Approximate values from a learned model for possibly hypothetical materials (not first-principles results)

[ML-r2SCAN+rVV10] HfOsCo3Ge(10-10) slab (space group P63mc, hexagonal): surface energy σ = 2.51 J m-2
[ML-r2SCAN] NaCrSe2(122) slab (space group Pmmm, orthorhombic): surface energy σ = 0.45 J m-2
[ML-r2SCAN] Hf2Pt2Cu2SnSi(113) slab (space group P-4m2, tetragonal): surface energy σ = 1.49 J m-2
[ML-r2SCAN] Lu2Cu2Ga(201) slab (space group P4/mbm, tetragonal): surface energy σ = 1.32 J m-2
[ML-r2SCAN] KDy2H2S2(01-15) slab (space group R-3m, rhombohedral): surface energy σ = 0.58 J m-2
[ML-r2SCAN] ScIn(AsO4)2(100) slab (space group I-4m2, tetragonal): surface energy σ = 0.66 J m-2
[ML-r2SCAN] CaZnSi(0001) slab (space group P63/mmc, hexagonal): surface energy σ = 1.08 J m-2
[ML-r2SCAN] Zr6Co7Zn16(331) slab (space group Fm-3m, cubic): surface energy σ = 1.81 J m-2
[ML-r2SCAN] La8In25Ni2Pt(121) slab (space group Immm, orthorhombic): surface energy σ = 0.82 J m-2
[ML-r2SCAN+rVV10] NaZnWO4(OH) (space group Pnma, orthorhombic), (101) face: surface energy σ = 0.62 J m-2
[ML-r2SCAN] AgZnSnBi (space group P212121), (110) surface: surface energy σ = 0.41 J m-2
[ML-r2SCAN] CeCuSb(101) slab (space group Pnma, orthorhombic): surface energy σ = 0.91 J m-2
[ML-r2SCAN] NaLi2P3Se3O18(0001) slab (space group P312, trigonal): surface energy σ = 0.26 J m-2
[ML-r2SCAN] skutterudite rhodium triarsenide(110) slab: surface energy σ = 1.30 J m-2
[ML-r2SCAN] Cr4Si2Ag6SnMo2(010) slab (space group P-1, triclinic): surface energy σ = 1.00 J m-2
[ML-r2SCAN] ruthenium dinitride(11-22) slab (space group P63/mmc, hexagonal): surface energy σ = 1.65 J m-2